Properties predicted by machine learning for real and hypothetical materials (not simulated directly).

Q: What does ML-PBE0 give for Ba6HfSi3S14 (C222) (remark: without LO-TO splitting)?
A: The top optical phonon is 583 cm-1.

Q: What does ML-r²SCAN+rVV10 give for Na4Al4Te3Se3S2 (C2) (remark: without LO-TO splitting)?
A: The top optical phonon is 442 cm-1.

Q: What does ML-r²SCAN+U give for MgLaCrO4 (P4/n) (remark: without LO-TO splitting)?
A: The top optical phonon is 723 cm-1.

Q: What does ML-r²SCAN+U give for BaGa4O7 (P312) (remark: without LO-TO splitting)?
A: The top optical phonon is 803 cm-1.

Q: What does ML-r²SCAN+rVV10 give for CsYGeS4 (C2/m) (remark: without LO-TO splitting)?
A: The top optical phonon is 430 cm-1.

Q: What does ML-r2SCAN meta-GGA give for calcium hydride bromide (P4/nmm) (remark: without LO-TO splitting)?
A: The top optical phonon is 1034 cm-1.

Task: estimate the ML-r²SCAN0 result for Rb2KSr2W2O8(AsO4) (P-1) (remark: without LO-TO splitting).
Answer: top optical phonon 1000 cm-1

Q: What does ML-r2SCAN meta-GGA give for V2O3(SeO4)2 (C2/c) (remark: without LO-TO splitting)?
A: The top optical phonon is 1090 cm-1.

Q: What does ML-r²SCAN+rVV10 give for KLiZnGeP4 (I-4) (remark: without LO-TO splitting)?
A: The top optical phonon is 437 cm-1.

Task: estimate the ML-r²SCAN+rVV10 result for InBi2Se3 (P-3m1) (remark: without LO-TO splitting).
Answer: top optical phonon 169 cm-1

Task: estimate the ML-r²SCAN+U result for La4Co3MnO12 (P-1) (remark: without LO-TO splitting).
Answer: top optical phonon 626 cm-1

Task: estimate the ML-r2SCAN meta-GGA result for PbCuOTe (P4/nmm) (remark: without LO-TO splitting).
Answer: top optical phonon 405 cm-1

Task: estimate the ML-r2SCAN meta-GGA result for Ca2Al2Te2S3 (P-3m1) (remark: without LO-TO splitting).
Answer: top optical phonon 562 cm-1

Q: What does ML-r²SCAN+U give for CaVTi2O7 (C2) (remark: without LO-TO splitting)?
A: The top optical phonon is 858 cm-1.

Task: estimate the ML-r2SCAN meta-GGA result for ZrVC2 (R-3m) (remark: without LO-TO splitting).
Answer: top optical phonon 702 cm-1

Q: What does ML-r2SCAN meta-GGA give for Pr2ZnNi2 (P2_1/c) (remark: without LO-TO splitting)?
A: The top optical phonon is 202 cm-1.